Learned estimates of DFT results for real and hypothetical materials

stannite-type Ag2ZnGeS4 by ML-r2SCAN meta-GGA → phonon band centre 189 cm-1